ML estimates for possibly hypothetical materials:

[ML-r²SCAN+rVV10] KScTe2 [R-3m, #166]: direction-averaged phonon thermal conductivity of the isotopically pure crystal at 300 K from the Boltzmann transport equation with r2SCAN = 3.3 W m⁻¹ K⁻¹
[ML-RPBE] YMoAlC(131) slab [Amm2, #38]: RPBE-calculated hydrogen adsorption energy ΔE_H* = -0.96 eV
[ML-r²SCAN] MgInAlO4 [P4122, #91]: direction-averaged phonon thermal conductivity of the isotopically pure crystal at 300 K from the Boltzmann transport equation with r2SCAN = 19.1 W m⁻¹ K⁻¹
[ML-r²SCAN+rVV10] bilayer Zr2PTe2 (remark: this method failed a lab check): work of separation W_sep = 0.361 J m⁻²
[ML-r²SCAN] Na3BaTa4O12 [Im-3]: E_f = -2.96 eV atom⁻¹
[ML-r²SCAN] HfZrInC(11-20) slab [R3m, #160]: γ_surf = 1.99 J m⁻²
[ML-r²SCAN] LaYCrN4(001) slab [P21/m, #11]: ionization energy = 3.96 eV
[ML-r²SCAN] a-SiO2/(Lu,Dy)Ox/a-HfO2 (Lu:Dy = 50:50 in the interlayer) (remark: a learned potential made the glass; this method failed a lab check; the HfO2 is largely crystalline): threshold voltage shift ΔVth = -0.308 V